Machine-learning estimates, not calculations

## SiC (P63mc), Mg migration by the interstitial mechanism, 4H, charge +2
surrogate r2SCAN meta-GGA results
migration barrier: 2.49 eV